# Output of a DFT surrogate for possibly hypothetical materials

Formula  Space group  Functional  Static dielectric constant
MgBeAl<sub>3</sub>BO<sub>8</sub>  Pmn2<sub>1</sub>  ML-DFT (r2SCAN)  8.6
BaBe2Sb2  P-3m1  ML-HSE06+D3  15.6
NaBaH<sub>2</sub>F  Pnma  ML-DFT (r2SCAN)  9.7
CuSrFe4O8  P-31m  ML-PBEsol+U  17.5
BaCuPdF<sub>6</sub>  C2  ML-DFT (r2SCAN)  7.3
RbGaSnF6  P3  ML-DFT (r2SCAN)  15.2
SrGa<sub>2</sub>As<sub>2</sub>O<sub>7</sub>  R32  ML-DFT (r2SCAN)  8.3
Ho<sub>2</sub>CdS<sub>4</sub>  Pnma  ML-DFT (r2SCAN)  13.6
CaFe2O4-type BaDy<sub>2</sub>O<sub>4</sub>  -  ML-r2SCAN+U and HSE06  17.8
HoVO4  Pm  ML-DFT (r2SCAN)  12.8
RbSrPuCl<sub>6</sub>  P-31c  ML-r2SCAN+U+rVV10 and HSE06  5.87
Ni<sub>5</sub>Al<sub>6</sub>O<sub>8</sub>(AsO<sub>4</sub>)<sub>4</sub>  C2/m  ML-r2SCAN+U+rVV10 and HSE06  8.0
ZnBe<sub>2</sub>Se<sub>3</sub>  P3<sub>1</sub>  ML-r2SCAN and r2SCAN+rVV10  8.3
SrPu(BO<sub>3</sub>)<sub>2</sub>  Pmn2<sub>1</sub>  ML-hybrid DFT (HSE06)  11.1
niobium(V) oxide (Nb<sub>2</sub>O<sub>5</sub>)  Pbam  ML-DFT (r2SCAN)  34.5
BaMgCr(PO4)2  P-1  ML-r2SCAN+U and HSE06  9.5
double perovskite Sr<sub>2</sub>CdTeO<sub>6</sub>  -  ML-DFT (r2SCAN)  14.4
Sr<sub>3</sub>O<sub>3</sub>Se  R-3  ML-DFT (r2SCAN)  10.4
Nb<sub>3</sub>Sb<sub>2</sub>Te<sub>5</sub>  Cmce  ML-hybrid DFT (HSE06)  21.7
Sr<sub>2</sub>PdSn<sub>2</sub>O<sub>8</sub>  C2/m  ML-DFT (r2SCAN)  9.7
Ga<sub>2</sub>O<sub>3</sub>F  Imma  ML-r2SCAN+U and HSE06  10.9
Na<sub>3</sub>PaS<sub>4</sub>  Cmmm  ML-DFT (r2SCAN)  12.6
aluminum telluride (Al<sub>2</sub>Te<sub>3</sub>)  Imm2  ML-r2SCAN and r2SCAN+rVV10  9.5
Ag₂ZnTiTe₄  I4̄2m, #121  ML-r2SCAN and r2SCAN+rVV10  13.5